Key facts about ZrAuGe [Pnma]
• ML-estimated specific electrical resistance: 42 μΩ-cm
Key facts about Pd$_3$InS$_4$
• ML-estimated volume per atom: 19.15 Å³